ML-r2SCAN+U, with PBEsol+U's ε∞ predicts that GaFeMgO4 (Imma) has a static dielectric constant κ of 13.

ML-r2SCAN with HSE06 band edges predicts that Pd replacing Mg in V2Mg3O8 (R-3m) (in the growth that favours it most) (remark: further charges may be stable) has an E_form (E_F at midgap) of 0.8 eV.

ML-r2SCAN with hybrid band edges gives an amorphous Al0.7Zn0.3O0.98N0.25 gate dielectric on GaN (remark: a learned potential made the glass; this method failed a lab check) an electron tunneling barrier of 1.3 eV.

ML-HSE06 hybrid DFT gives Cs3PoF7 (P4/mbm) an ion-clamped dielectric constant of 2.3.